According to ML-r2SCAN+rVV10, a-(La₂O₃)₀.₃₂₁(SiO₂)₀.₃₉₄(Al₂O₃)₀.₁₃₉(HfO₂)₀.₁₄₆ (remark: a learned potential made the glass) has a formation energy relative to the pure elements of -3.50 eV atom⁻¹. According to ML-r2SCAN+rVV10, a-(Ta₂O₅)₀.₂₃₅(HfO₂)₀.₄₂(SiO₂)₀.₃₄₆ (remark: a learned potential made the glass) has a formation energy relative to the pure elements of -3.21 eV atom⁻¹. According to ML-r2SCAN+rVV10, a-(Al₂O₃)₀.₅₆₃(HfO₂)₀.₃₁₉(Ta₂O₅)₀.₁₁₈ (remark: a learned potential made the glass) has a formation energy relative to the pure elements of -3.29 eV atom⁻¹. At the ML-r2SCAN+rVV10 level, amorphous Si47Zn33In20 oxide (remark: a learned potential made the glass) shows a formation energy relative to the pure elements of -2.35 eV atom⁻¹. At the ML-r²SCAN level, Co₄₅Fe₃₀B₂₅ metallic glass (remark: a learned potential made the glass) shows a formation energy relative to the pure elements of -0.01 eV atom⁻¹. According to ML-r2SCAN+rVV10, amorphous Ge22Sn5Se32O41 (remark: a learned potential made the glass) has a formation energy relative to the pure elements of -0.91 eV atom⁻¹. According to ML-r2SCAN+rVV10, a-(SiO₂)₀.₅₅₇(CaO)₀.₂₀₆(MgO)₀.₂₀₆(In₂O₃)₀.₀₃₁ (remark: a learned potential made the glass) has a formation energy relative to the pure elements of -2.99 eV atom⁻¹. At the ML-r2SCAN+rVV10 level, a-(ZnO)₀.₈₈₁(Ga₂O₃)₀.₀₃₆(SnO₂)₀.₀₄₁(SiO₂)₀.₀₄₁ (remark: a learned potential made the glass) shows a formation energy relative to the pure elements of -1.67 eV atom⁻¹. According to ML-r²SCAN, Co₄₅Fe₂₈B₂₇ metallic glass (remark: a learned potential made the glass) has a formation energy relative to the pure elements of -0.02 eV atom⁻¹. According to ML-r2SCAN+rVV10, a-Hf₀.₅₃Al₀.₂₉Si₀.₁₈O₀.₇₄₂N₀.₇₄₂ (remark: a learned potential made the glass) has a formation energy relative to the pure elements of -2.42 eV atom⁻¹. According to ML-r2SCAN+rVV10, a-(La₂O₃)₀.₇₂₆(Y₂O₃)₀.₁₆(BaO)₀.₁₁₃ (remark: a learned potential made the glass) has a formation energy relative to the pure elements of -3.63 eV atom⁻¹. According to ML-r2SCAN+rVV10, a-N₄₀Si₃₆H₂₄ (2.402 g/cc) (remark: a learned potential made the glass) has a formation energy relative to the pure elements of -0.75 eV atom⁻¹. According to ML-r²SCAN, amorphous Fe52Co40Ta8 (remark: a learned potential made the glass) has a formation energy relative to the pure elements of 0.07 eV atom⁻¹. According to ML-r2SCAN+rVV10, amorphous As26Se50S24 (remark: a learned potential made the glass) has a formation energy relative to the pure elements of 0.01 eV atom⁻¹. According to ML-r2SCAN+rVV10, a-(Al₂O₃)₀.₃₁₄(SiO₂)₀.₅(B₂O₃)₀.₁₁₄(ZrO₂)₀.₀₇₁ (remark: a learned potential made the glass) has a formation energy relative to the pure elements of -3.01 eV atom⁻¹. According to ML-r2SCAN+rVV10, a-HfO₂–ZrO₂ (86 mol% HfO₂, 14 mol% ZrO₂) (remark: a learned potential made the glass) has a formation energy relative to the pure elements of -3.73 eV atom⁻¹. According to ML-r2SCAN+rVV10, a-(SnO₂)₀.₅₉₉(SiO₂)₀.₂₇₁(La₂O₃)₀.₁₃ (remark: a learned potential made the glass) has a formation energy relative to the pure elements of -2.48 eV atom⁻¹. According to ML-r2SCAN+rVV10, amorphous Sb26Se63S11 (remark: a learned potential made the glass) has a formation energy relative to the pure elements of -0.07 eV atom⁻¹. At the ML-r2SCAN+rVV10 level, a-(SiO₂)₀.₅₉₂(Al₂O₃)₀.₁₉₇(P₂O₅)₀.₁₄₈(B₂O₃)₀.₀₆₃ (remark: a learned potential made the glass) shows a formation energy relative to the pure elements of -2.84 eV atom⁻¹. According to ML-r²SCAN, a-Zr₅₈B₄₂ (remark: a learned potential made the glass) has a formation energy relative to the pure elements of -0.35 eV atom⁻¹. At the ML-r2SCAN+rVV10 level, amorphous La55Al27Mo18 oxide (remark: a learned potential made the glass) shows a formation energy relative to the pure elements of -3.34 eV atom⁻¹. According to ML-r2SCAN+rVV10, a-Si₁₅Sb₅₁Se₃₄ (remark: a learned potential made the glass) has a formation energy relative to the pure elements of -0.08 eV atom⁻¹. According to ML-r2SCAN+rVV10, a-Ga₂₂Ge₈Se₇₀ (remark: a learned potential made the glass) has a formation energy relative to the pure elements of -0.34 eV atom⁻¹. At the ML-r2SCAN+rVV10 level, a-B₆₉N₂₂H₅Si₄ (2.475 g/cc) (remark: a learned potential made the glass) shows a formation energy relative to the pure elements of -0.25 eV atom⁻¹.